{"compound": "InAlAs (25% In)/InAlP (50% In) heterojunction, (110) orientation, at the in-plane lattice constant of GaAs", "method": "ML-HSE06+SOC", "remark": "this method failed a lab check", "ΔEv (first layer relative to the second layer) [eV]": 0.5}
{"compound": "Ba2MgMo4Ge4", "space_group": "Cmcm", "method": "ML-DFT-r2SCAN", "bulk modulus B0 [GPa]": 70}